Q: What does ML-r²SCAN on a learned potential's paths give for N vacancy diffusion in tetragonal TiIn2SnN4 (space group No. 121) (ion charge: -3, path: the easiest)?
A: The migration barrier is 1.29 eV.

Q: What does ML-r²SCAN+rVV10 on a learned potential's paths give for Rb vacancy diffusion in monoclinic RbThTe2F (space group No. 11) (ion charge: 1, path: the easiest)?
A: The migration barrier is 0.82 eV.

Task: estimate the ML-r²SCAN+rVV10 on a learned potential's paths result for P hopping between interstitial positions in cubic ordered InSb0.25P0.75 (space group No. 215) (path: the easiest).
Answer: migration barrier 0.79 eV

Q: What does ML-r²SCAN on a learned potential's paths give for K migration by the vacancy mechanism in K3IrO6 (space group R-3) (charge: 2, path: the easiest)?
A: The migration barrier is 0.58 eV.